Machine-learning estimates, not calculations

Hf0.5Zr0.5O2 in hafnia's polar orthorhombic form, with Hf and Zr in alternate (001) planes, nearest-neighbour pair of one Ga atom in place of a host Hf atom and one Cr atom in an interstitial position
functional: ML-HSE06
binding energy for Ga_Hf(-1) + Cr_i(-2) → Ga_Hf–Cr_i(-3): 0.52 eV

YOF (R-3m), Ru migration by the interstitial mechanism, rhombohedral, charge 0
functional: estimated HSE06
migration barrier: 1.84 eV

diamond cubic Si (Fd-3m), interstitial Mn next to interstitial vanadium (V, which isn't a vacancy)
functional: ML-estimated hybrid DFT (HSE06)
binding energy Eb (neutral pair from neutral constituents, energy cost of separating the pair): 1.29 eV

cubic diamond (C), O_C-Be_i pair
functional: ML-predicted HSE06
association energy for O_C(+1) + Be_i(+1) → O_C–Be_i(+2): 0.72 eV

wurtzite AlN (P63mc), nearest-neighbor pair of a hafnium atom occupying an aluminum site and aluminum substituting for nitrogen
functional: ML-HSE06
remark: shallow levels aren't counted
+2/+1 charge-state transition energy above the VBM: 2.58 eV

4H-SiC, Be interstitial defect neighboring vanadium on the Si site
functional: ML-HSE06
remark: shallow levels aren't counted
transition level below conduction band (+3/+2): 3.07 eV

polar orthorhombic HfO2, Ag substituting for Hf and a single O vacancy side by side
functional: estimated HSE06
remark: shallow levels aren't counted
0/-1 level relative to the VBM: 1.39 eV

rutile SnO2, 1NN complex of Ag occupying one Sn site with substitutional Mn on the Sn site
functional: ML-predicted HSE06
remark: shallow levels aren't counted
-1/-2 thermodynamic level (from VBM): 1.71 eV